Compound, Space group, Case, Method, Remark, Result
MgBeSe2, Pmn21, Li on Be's site, ML-r²SCAN+rVV10 with HSE06 band edges, further charges may be stable, (0/−1) charge transition level above the VBM 0.63 eV
Cs3Cd2F7, "I4/mmm, No. 139", -, ML-r²SCAN, -, static k value 8.5
AlCd15Hg3As13, "I4/mmm, No. 139", -, ML-HSE, -, predicted band-gap energy 0.00 eV
Ni, P63/mmc, dilute Au solute, ML-r²SCAN, -, heat of solution with respect to the pure elemental solute 0.80 eV
amorphous Cu74Zn26 oxide, -, -, ML-r²SCAN with HSE06's shift, a learned potential made the glass; this method failed a lab check, predicted Tauc-plot optical bandgap 2.89 eV
pyrochlore Gd2Hf2O7 (110), -, -, ML-r²SCAN, -, surface energy per unit area 1.40 J/m2
Ca2ZnCo4Ge8, "F-43m, No. 216", -, ML-r²SCAN, -, formation energy per atom -0.18 eV per atom
TiO2(101) (anatase type)/Ru(0001) interface, -, -, ML-r²SCAN+rVV10 with HSE06 band edges, -, Schottky barrier Φ_n 0.27 eV
Ru2FeB (311), "Fm-3m, No. 225", -, ML-r²SCAN, -, WF 4.46 eV
Li2LaYTe4 (10-1), "P2/m, No. 10", -, ML-r²SCAN, -, ionization potential 5.03 eV
Nb3Tc2 (041), "Cmcm, No. 63", -, ML-r²SCAN+rVV10, -, WF 3.95 eV
Mg2FeGaAl2O8, C2221, -, ML-r²SCAN+U, -, predicted band-gap energy 2.83 eV
R-3m Sb2Te3(0001)/Pn-3m Cu2O(110) interface, -, -, ML-r²SCAN+rVV10 with HSE06 band edges, -, VBO (Sb2Te3 relative to Cu2O) 0.32 eV
Fe2Ni3BiAs4O14, "P-421c, No. 114", "interchange of one As atom and one Ni atom, charge: 0", ML-r²SCAN+U, -, formation energy of a pair of neighbouring anti-site defects 2.72 eV
monolayer PtSe2 on Rh(111), -, -, ML-r²SCAN+rVV10, -, unrelaxed interfacial cleavage energy 1.84 J/m2
K3Ag2F7, Ccce, (111) surface, ML-r²SCAN+rVV10, -, WF 5.39 eV
Nb3GaSi (013), "Pmc21, No. 26", -, ML-r²SCAN, -, surface energy per unit area 2.35 J/m2
Mg6Cu6Zn, "P6/mmm, No. 191", -, ML-LDA, -, bulk modulus B 86 GPa
B4AsP3, "Amm2, No. 38", -, ML-r²SCAN, -, r2SCAN-calculated ε_inf 9.0
Zr12Nb8Zn3N19, P-4, -, "ML-r²SCAN, from the Fermi surface", -, ⟨ω_p⟩ 3.04 eV
Hf, P63/mmc, dilute Si solute, ML-r²SCAN, -, heat of solution with respect to the pure elemental solute -0.59 eV
non-crystalline La-doped SiO2 (15 cation % La), -, -, ML-r²SCAN, a learned potential made the glass, static dielectric constant 6.10
NbRuSb, "F-43m, No. 216", Te atom occupying a Sb lattice site, ML-HSE, further charges may be stable, (+1/0) charge transition level above the VBM 1.00 eV
non-crystalline Si29.9Al7.6B2.4O31.3N28.9, -, -, ML-r²SCAN+rVV10, a learned potential made the glass, ΔE_form -1.98 eV per atom